Surrogate-model predictions

crystal; theory; remark; result
Fm-3m Cu(100) on P21/m Ir4Si5(10-1); ML-r2SCAN+rVV10; -; work per unit area to separate the interface into two free surfaces 3.22 J m⁻²
ruthenium (0001) grown on Cu3Au (100); ML-r2SCAN+rVV10; -; work per unit area to separate the interface into two free surfaces 4.07 J m⁻²
SrSn (010) grown on potassium tetrachloropalladate(II) (100); ML-r2SCAN+rVV10; this method failed a lab check: work of separation; work per unit area to separate the interface into two free surfaces 0.86 J m⁻²
zinc gallate (100) grown on orthorhombic barium titanate (100); ML-r2SCAN+rVV10; -; work per unit area to separate the interface into two free surfaces 1.92 J m⁻²
Fm-3m LaH2(110) on Pm-3m TiIr3(110); ML-r2SCAN+rVV10; -; work per unit area to separate the interface into two free surfaces 3.73 J m⁻²
indium monotelluride (100) grown on Cu3Au (111); ML-r2SCAN+rVV10; -; work per unit area to separate the interface into two free surfaces 1.43 J m⁻²
ThRh3 (111) grown on Ta2AlC (0001); ML-r2SCAN+rVV10; -; work per unit area to separate the interface into two free surfaces 4.91 J m⁻²
R-3m Sb(0001) on Fm-3m Ir(111); ML-r2SCAN+rVV10; -; work per unit area to separate the interface into two free surfaces 2.08 J m⁻²
YCuS2 (100) grown on SrN6 (001); ML-r2SCAN+rVV10; -; work per unit area to separate the interface into two free surfaces 0.79 J m⁻²
Fm-3m YH2(111) on Pm-3m ZrRh3(111); ML-r2SCAN+rVV10; -; work per unit area to separate the interface into two free surfaces 2.68 J m⁻²
Co2FeGa (111) grown on scandium antimonide (100); ML-r2SCAN+rVV10; -; work per unit area to separate the interface into two free surfaces 2.57 J m⁻²
c-BN (100) grown on CuBS2 (101); ML-r2SCAN+rVV10; -; work per unit area to separate the interface into two free surfaces 1.65 J m⁻²
thallium (0001) bonded to SrO-terminated cubic perovskite-type strontium titanate (001); ML-r2SCAN+rVV10; this method failed a lab check: a work of adhesion's change between two substrates; reversible work per unit area to separate the interface into two free surfaces 0.49 J m⁻²
Pm-3m FeNi3(100) on Pm-3m VIr3(100); ML-r2SCAN+rVV10; -; work per unit area to separate the interface into two free surfaces 5.87 J m⁻²
ruthenium aluminide (110) grown on cubic cadmium selenide (100); ML-r2SCAN+rVV10; this method failed a lab check: work of separation; work per unit area to separate the interface into two free surfaces 1.78 J m⁻²
Fm-3m ScSe(100) on I4/mmm SrO2(001); ML-r2SCAN+rVV10; this method failed a lab check: work of separation; work per unit area to separate the interface into two free surfaces 2.11 J m⁻²
aluminum (001) bonded to scheelite-type hafnium germanate (001); ML-r2SCAN+rVV10; this method failed a lab check: a work of adhesion's change between two substrates; reversible work per unit area to separate the interface into two free surfaces 1.53 J m⁻²
P42/mnm MoO2(101) on P6/mmm YGa2(0001); ML-r2SCAN+rVV10; -; work per unit area to separate the interface into two free surfaces 3.32 J m⁻²
bcc tungsten (100) grown on barium selenide (100); ML-r2SCAN+rVV10; this method failed a lab check: work of separation; work per unit area to separate the interface into two free surfaces 1.34 J m⁻²
thorium (100) grown on molybdenum mononitride (10-10); ML-r2SCAN+rVV10; -; work per unit area to separate the interface into two free surfaces 3.4 J m⁻²
Pd3B (010) grown on ErMg (110); ML-r2SCAN+rVV10; -; work per unit area to separate the interface into two free surfaces 3.61 J m⁻²
P63/mmc Ru(10-10) on P63/m PrBr3(10-11); ML-r2SCAN+rVV10; this method failed a lab check: work of separation; work per unit area to separate the interface into two free surfaces 0.94 J m⁻²
niobium monoboride (010) grown on niobium diarsenide (20-1); ML-r2SCAN+rVV10; -; work per unit area to separate the interface into two free surfaces 3.67 J m⁻²
magnesium hydride (100) grown on zinc metastannate (11-20); ML-r2SCAN+rVV10; -; work per unit area to separate the interface into two free surfaces 2.51 J m⁻²